- interface of lead titanate with PbGe₀.₇₅Ti₀.₂₅O₃, strained to LaScO₃ (001): an ML model of a dielectric-dependent hybrid with spin–orbit coupling (remark: this method failed a lab check) hole barrier from the first layer into the second 0.18 eV
- ML MoSSe (S side down)/niobium nitride (100) interface: ML-r2SCAN+rVV10 unrelaxed work of separation 1.33 J/m²
- triclinic Gd₂Ge₂O₇ in P1̄, No. 2, (011̄) facet: ML-r2SCAN meta-GGA ionization potential 6.83 eV
- a-Ga₉Ge₂₈Te₂₅S₃₈: an ML model of a learned potential density 4.09 g/cm³
- O in Rh at 600 K: ML-r2SCAN meta-GGA free energy of segregation to grain boundaries -1.18 eV
- tetragonal ClZn in P4₂/ncm, No. 138: ML-HSE06 hybrid DFT electronic permittivity 3.68
- orthorhombic Ag₂MgS₄Si in Pmn2₁, No. 31, at 300 K: ML-r2SCAN meta-GGA isotopically pure lattice thermal conductivity 0.99 W/(m K)
- ML hafnium disulfide/nickel disilicide (111) interface: ML-r2SCAN+rVV10 unrelaxed work of separation 0.51 J/m²